Estimates for ideal, clean interfaces

When P63/mmc AlTi4N3(0001) on P63/mmc Ru2B3(10-11) is calculated with ML-r²SCAN+rVV10, the work of separation W_sep is 5.9 J/m².
When a NbTe2 (10-1)/CaMg2Bi2 (10-11) stack is calculated with ML-r²SCAN+rVV10 (remark: this method failed a lab check: work of separation), the work of separation W_sep is 0.3 J/m².
We ran ML-r²SCAN+rVV10 on an Al (111)/Sr3V2O8 (0001) stack (remark: this method failed a lab check: work of separation) and found that its work of separation W_sep is 0.7 J/m².
When a Ta (100)/InBi (001) stack is calculated with ML-r²SCAN+rVV10, the work of separation W_sep is 2.5 J/m².
When an In4Se3 (010)/Cu2CdGeSe4 (001) stack is calculated with ML-r²SCAN+rVV10, the work of separation W_sep is 0.3 J/m².
We ran ML-r²SCAN+rVV10 on Ni (111) in contact with Ti-terminated Mn5Si3-type Ti5Si3 (0001) (remark: this method has passed no lab check, and failed one on pairs that react) and found that its work of separation W_sep is 3.8 J/m².
We ran ML-r²SCAN+rVV10 on a GdScO3 (001)/Ba3V2O8 (01-12) stack and found that its work of separation W_sep is 1.5 J/m².
When a LaTe (100)/Pb (110) stack is calculated with ML-r²SCAN+rVV10, the work of separation W_sep is 0.8 J/m².
We ran ML-r²SCAN+rVV10 on a NdPt2 (110)/Pd5B2 (100) stack and found that its work of separation W_sep is 3 J/m².
We ran ML-r²SCAN+rVV10 on R-3m CaCN2(11-20) on F-43m ZnS(110) and found that its work of separation W_sep is 0.8 J/m².
We ran ML-r²SCAN+rVV10 on a Ru7B3 (10-10)/Rb2TeCl6 (100) stack (remark: this method failed a lab check: work of separation) and found that its work of separation W_sep is 0.6 J/m².
When a ZrRh3 (100)/TaNi3 (010) stack is calculated with ML-r²SCAN+rVV10, the work of separation W_sep is 4.9 J/m².
We ran ML-r²SCAN+rVV10 on Fd-3m YRh2(100) on P63/mmc Co(0001) and found that its work of separation W_sep is 3.3 J/m².
When a LaS (100)/MoSe2 (0001) stack is calculated with ML-r²SCAN+rVV10 (remark: this method failed a lab check: work of separation), the work of separation W_sep is 0.8 J/m².
We ran ML-r²SCAN+rVV10 on a MgS (100)/AlN (10-10) stack and found that its work of separation W_sep is 1.1 J/m².
We ran ML-r²SCAN+rVV10 on Fm-3m La(111) on Fm-3m RbCl(100) (remark: this method failed a lab check: work of separation) and found that its work of separation W_sep is 0.4 J/m².
When Al3Sc (111) in contact with fluorite-type CdF2 (110) is calculated with ML-r²SCAN+rVV10 (remark: this method failed a lab check: a work of adhesion's change between two substrates), the work of separation W_sep is 1.5 J/m².
When a Pd3S (001)/YNiSb (110) stack is calculated with ML-r²SCAN+rVV10 (remark: this method failed a lab check: work of separation), the work of separation W_sep is 2.7 J/m².
We ran ML-r²SCAN+rVV10 on Hf (0001) in contact with V-terminated A15-type V3Si (001) (remark: this method has passed no lab check, and failed one on pairs that react) and found that its work of separation W_sep is 3.9 J/m².
We ran ML-r²SCAN+rVV10 on a NaHF2 (01-12)/CdAs2O6 (10-12) stack and found that its work of separation W_sep is 0.8 J/m².
We ran ML-r²SCAN+rVV10 on a Ca (110)/Hf (0001) stack and found that its work of separation W_sep is 1.7 J/m².
When a CaAgAs (10-10)/DyCl3 (001) stack is calculated with ML-r²SCAN+rVV10, the work of separation W_sep is 0.7 J/m².
We ran ML-r²SCAN+rVV10 on a ZrTe (10-10)/LuRh2 (110) stack and found that its work of separation W_sep is 2 J/m².
We ran ML-r²SCAN+rVV10 on P63/mmc Sr(0001) on F-43m ZnS(111)A (remark: this method failed a lab check: work of separation) and found that its work of separation W_sep is 1.3 J/m².